Estimates, from a fitted model

# ML-estimated Debye temperature [K]; ML-estimated mean atomic volume [Å³]; ML-estimated coefficient of linear thermal expansion [10⁻⁶/K]
NdRuIn5 is 241, 22.9, 14.5
SrCu3Ru4O12 is 495, 10.39, 8.7
Mn2.15Ir4.8Ru0.2B2 is 317, 12.31, 9.4
Au2F2NZn2Zr2 is 250, 14.62, 13.3
monoclinic Sr2VSbS6 (C2/m, no. 12) is 241, 24.1, 15.2
Ga0.7CoNi0.3 is 385, 11.70, 13.8
CHfMgTi is 394, 16.22, 8.1
Al0.8Si0.2 is 421, 16.73, 18.8